Note: every value here is a machine-learned estimate of the named method's result; none was calculated or measured. Some random noise has been added.

Within estimated HSE06, the binding energy (separated minus paired, all defects neutral) for a pair of adjacent defects in orthorhombic Si2N2O comprising a single F interstitial and substitutional Ti on the N site comes to about 2.83 eV.
If you need the complex binding energy (sum of the two neutral formation energies minus that of the neutral pair) for the 1NN complex of the Br-on-O substitution with one B atom in place of a host Sn atom in SnO (P4/nmm), estimated HSE06 gives 1.0 eV.
The pairing energy (isolated neutral defects minus neutral pair, positive if bound) for an interstitial Au atom with C on the As sublattice as its nearest neighbour in AlAs (F-43m), according to estimated HSE06, is 0.4 eV.
This section concerns one F atom in place of a host O atom as a nearest neighbour of an extra Pt atom between lattice sites in SnO, whose binding energy (drop in energy from two distant neutral defects to one neutral pair) in estimated HSE06 is about 0.7 eV.
